## CeN5S3 (space group P2_12_12_1), absolute temperature 300 K
ML-r2SCAN results
isotopically pure lattice thermal conductivity: 1.5 W/(m K)

## Nb3Cr/a-Al2O3 interface
ML-r2SCAN results
remark: a learned potential made the glass
work per unit area to separate the interface without relaxation: 2.8 J/m2

## MgCd2ZnSe4 (space group I-4)
ML-r2SCAN results
ion-clamped dielectric constant (r²SCAN): 5.8

## BiCrNiO5 (space group C2/m)
ML-r2SCAN+U results
mh*: 2.7 m0

## amorphous 46.2SiO2–20La2O3–28.7MgO–5Sc2O3 (mol%)
ML-r2SCAN results
remark: a learned potential made the glass
dielectric constant κ (static): 13

## Mg2PPd6 (space group Immm), (101) surface
ML-r2SCAN results
vacuum work function: 4.5 eV

## Ca5N6Ti2 (space group C2/c)
ML-r2SCANh results
optical permittivity ε_opt: 5.3

## amorphous 37.9La2O3–23.4Al2O3–38.7SiO2 (mol%)
an ML model of a learned potential results
ρ_mass: 4.6 g/cc